Estimates for ideal, clean interfaces

According to ML-estimated r2SCAN+rVV10, a cubic iron(110)/trigonal barium zincate (10-12) stack (remark: this method failed a lab check: work of separation) has a work of separation of 2.07 J/m².
According to ML-estimated r2SCAN+rVV10, a fcc copper(100)/orthorhombic FeAl6(001) stack has a work of separation of 2.93 J/m².
At the ML-estimated r2SCAN+rVV10 level, a monoclinic tantalum diantimonide (20-1)/hexagonal Pm(0001) stack shows a work of separation of 2.36 J/m².
According to ML-estimated r2SCAN+rVV10, a tetragonal InGaP2(112) [zincblende (110)]/rhombohedral barium titanate (11-20) stack has a work of separation of 1.18 J/m².